All results below come from a machine-learned surrogate that estimates what the named method would give; none is a calculation or measurement. Some random noise has been added.

For the neutral-pair binding energy for one Ca atom in place of a host Ge atom paired with Ti on the Ge sublattice at nearest-neighbour distance in germanium, the ML-predicted HSE06 value is 2.01 eV.
Here the pair binding energy (energy of the isolated neutral defects minus that of the neutral pair) for the Cd_Si substitutional defect with one In atom in place of a host Si atom as its nearest neighbour in Si (Fd-3m) is given by ML-predicted HSE06 as 0.50 eV.
The ML-predicted HSE06 result for the attachment energy (one extra neutral interstitial joining a neutral cluster, positive if bound) of Ge containing the Nb interstitial attached to a vacancy decorated with four Te on adjacent substitutional sites is about 1.0 eV.
Within ML-predicted HSE06, the neutral complex binding energy for substitutional Pt paired with Fe occupying one Ge site at nearest-neighbour distance in germanium comes to 0.36 eV.
When the defect in Ge (Fd-3m) made by adding the S_i defect to a cluster of one Sn substituted next to a vacancy is treated with ML-predicted HSE06, the sequential binding energy (energy with which the preformed neutral cluster holds one further neutral interstitial) is 3.05 eV.
For the incremental binding energy (separate cluster and interstitial minus the combined complex, all neutral) for Si containing an extra Cu atom between lattice sites attached to a single Te4V defect, the ML-predicted HSE06 value is about 1.0 eV.
Question: For the Ti interstitial held at the vacancy-centred Ga3V cluster in silicon, what is the neutral-interstitial binding energy in ML-predicted HSE06? Answer: about 2.0 eV.
ML-predicted HSE06 neutral complex binding energy for one Re atom in place of a host Si atom next to the Re-on-Si substitution in silicon: 1.6 eV.
The value we adopt for the ML-predicted HSE06 binding energy (drop in energy from two distant neutral defects to one neutral pair) of a single Mg atom replacing Si adjacent to one Sc atom in place of a host Si atom in silicon is 2.23 eV.
ML-predicted HSE06 | a pair of adjacent defects in germanium comprising W substituting for Ge and La on a host lattice site (remark: all defects neutral) | pair binding energy | 1.8 eV
ML-predicted HSE06 pair dissociation energy (energy needed to split the neutral pair into isolated neutral defects) for one B atom in an interstitial position with an interstitial Ag atom as its nearest neighbour in silicon: about 1.26 eV.
ML-predicted HSE06 neutral-interstitial binding energy for the defect in Ge made by adding an extra Pt atom between lattice sites to a cluster of two C substituted next to a vacancy: 4.2 eV.
We report the ML-predicted HSE06 binding energy (energy released when two neutral defects form a neutral pair) for a single H interstitial paired with one Cu atom in place of a host Si atom at nearest-neighbour distance in SiGe, ordered as zinc blende (the real alloy is random) as 1.6 eV.
With exchange and correlation described by ML-predicted HSE06, the interstitial detachment energy (cost of moving the added interstitial far from the cluster, all species neutral) for the complex formed when Pd at an interstitial site joins a vacancy decorated with two Sn on adjacent substitutional sites in Si is 3.0 eV.
Based on ML-predicted HSE06, the neutral complex binding energy for one Mn atom in an interstitial position adjacent to an interstitial Ta atom in Ge (Fd-3m) is estimated at about 1.85 eV.
We report the ML-predicted HSE06 interstitial-to-cluster binding energy for the dopant-decorated vacancy ZnV in silicon with interstitial Al attached (remark: all defects neutral) as about 5.14 eV.
